- interface between TiSb2 and In2AsP(110): ML-r2SCAN energy per unit interface area 0.78 J/m²